Estimated by a model fitted to DFT

Substitutional N on the O sublattice beside an In_Zr substitution in monoclinic ZrO2 in P21/c was studied in estimated HSE06 (remark: shallow levels aren't counted), where its +3/+2 thermodynamic level (from VBM) equals 1.76 eV.
F at a site normally held by O directly beside Nb occupying one Hf site in monoclinic HfO2 in P21/c was studied in ML-predicted HSE06, where its binding energy of the pair in charge state +1 equals 0.04 eV.
The Re_Al-Zr_Al complex in wurtzite AlN was studied in surrogate HSE06 (remark: shallow levels aren't counted), where its ε(0/-1) referenced to the valence band edge equals 4.62 eV.
Within ML-HSE06, Bi on C's site next to Mg on Si's site in 4H-SiC is found to have a binding energy when E_F lies at the conduction band's bottom of 0.63 eV.
Within estimated HSE06, interstitial Mn next to interstitial Na in diamond cubic Si in Fd-3m is found to have a binding energy (Fermi level at the conduction band's bottom) of 0.35 eV.
Within ML-HSE06, a nearest-neighbor pair of a Sn atom occupying an In site and Fe at an In site in bixbyite In2O3 in Ia-3 (remark: shallow levels aren't counted) is found to have a +1/0 level relative to the VBM of 2.1 eV.
The nearest-neighbour pair of a single Se atom replacing O and Ge at a site normally held by Al in α-Al2O3 was studied in ML-estimated HSE06 (remark: shallow levels aren't counted), where its -1/-2 thermodynamic level below the CBM equals 0.55 eV.
An extra O atom between lattice sites and an extra Be atom between lattice sites side by side in low quartz (SiO2) was studied in estimated HSE06 (remark: shallow levels aren't counted), where its E(+2/+1) − E_VBM equals 1.14 eV.